Neural-network predictions for real and hypothetical materials.

We ran ML-hybrid DFT (HSE06) on triclinic TlGeSe (P1) and found that its estimated band gap is 0.70 eV.

We ran ML-DFT (r2SCAN) on a single tin impurity atom in body-centered cubic magnesium and found that its heat of solution from its element is -0.33 eV.